Surrogate-model predictions

Calculations on P63/mcm Sc5Ge3(0001) on I4/mmm La2O2Te(101) with ML-predicted r2SCAN+rVV10 (remark: this method failed a lab check: work of separation) yield an ideal work of separation of 1.53 J/m^2.
Calculations on CaAg(010)/BAs(110) with ML-predicted r2SCAN+rVV10 (remark: this method failed a lab check: work of separation) yield an ideal work of separation of 1.5 J/m^2.
With ML-predicted r2SCAN+rVV10, we obtain for Sn(101)/Ti₂Se(100) an ideal work of separation of 2.36 J/m^2.
With ML-predicted r2SCAN+rVV10, we obtain for Nb₂₁S₈(100)/Zr₃Al₃C₅(0001) an ideal work of separation of 2.64 J/m^2.
Calculations on P63/mmc Zn(0001) on F-43m ScNiBi(110) with ML-predicted r2SCAN+rVV10 (remark: this method failed a lab check: work of separation) yield an ideal work of separation of 1.54 J/m^2.
Calculations on DyH₂(110)/Ru₂B₃(101̄0) with ML-predicted r2SCAN+rVV10 yield an ideal work of separation of 2.35 J/m^2.
With ML-predicted r2SCAN+rVV10, we obtain for Gd₂BiO₂(001)/Pd₄S(001) an ideal work of separation of 3.42 J/m^2.
Calculations on TaRuSb(100)/Li₃NbO₄(100) with ML-predicted r2SCAN+rVV10 yield an ideal work of separation of 0.87 J/m^2.
With ML-predicted r2SCAN+rVV10, we obtain for orthorhombic perovskite-type LaGaO₃(120) with a Cd(0001) overlayer (remark: this method failed a lab check: a work of adhesion's change between two substrates) an ideal work of separation of 0.6 J/m^2.
With ML-predicted r2SCAN+rVV10, we obtain for tetragonal MoO₂(100)/WS₂(0001) (remark: this method failed a lab check: work of separation) an ideal work of separation of 0.24 J/m^2.
With ML-predicted r2SCAN+rVV10, we obtain for Pm-3m ScAl3(100) on I4/mmm WSi2(001) an ideal work of separation of 2.78 J/m^2.
With ML-predicted r2SCAN+rVV10, we obtain for ZrW₂(110)/HoHg(110) an ideal work of separation of 3.42 J/m^2.
With ML-predicted r2SCAN+rVV10, we obtain for P63/mmc WB2(0001) on R-3m Ca2Pt3O8(0001) (remark: this method failed a lab check: work of separation) an ideal work of separation of 4.03 J/m^2.
Calculations on Pmmn Cu3Sn(100) on I4/mcm Mo5Si3(110) with ML-predicted r2SCAN+rVV10 yield an ideal work of separation of 3.06 J/m^2.
With ML-predicted r2SCAN+rVV10, we obtain for RbLaSe₂(0001)/GeSe(100) an ideal work of separation of 0.24 J/m^2.
Calculations on C2/c LuNbO4(010) on Pna21 CdP2(010) with ML-predicted r2SCAN+rVV10 yield an ideal work of separation of 0.47 J/m^2.